Estimates for ideal, clean interfaces

Pnma NaMgF3(001)/P-4m2 CdZnTe2(100) [zincblende (110)] junction
functional: surrogate r2SCAN+rVV10
work of separation per unit area: 0.3 J/m2

P-6m2 MoP(10-11) on P6/mmm YCu5(10-10)
functional: surrogate r2SCAN+rVV10
work of separation per unit area: 3.3 J/m2

Fm-3m VN(100) on Fd-3m NdMg2(111)
functional: surrogate r2SCAN+rVV10
work of separation per unit area: 2 J/m2

P63/mcm Zr5Ge3(0001)/P-3m1 SrZn2As2(0001) junction
functional: surrogate r2SCAN+rVV10
remark: this method failed a lab check: work of separation
work of separation per unit area: 2.2 J/m2

Cmce CoGe2(111)/P4/mmm FePt(001) junction
functional: surrogate r2SCAN+rVV10
work of separation per unit area: 4.1 J/m2

Fm-3m PtIn2(111)/P6/mmm YCu5(10-10) junction
functional: surrogate r2SCAN+rVV10
work of separation per unit area: 2.2 J/m2

Ibam Ti6Ge5(010)/R3c LiTaO3(11-20) junction
functional: surrogate r2SCAN+rVV10
remark: this method failed a lab check: work of separation
work of separation per unit area: 1.7 J/m2

Fm-3m Pd(110)/I4/mcm TlInSe2(211) junction
functional: surrogate r2SCAN+rVV10
remark: this method failed a lab check: work of separation
work of separation per unit area: 2 J/m2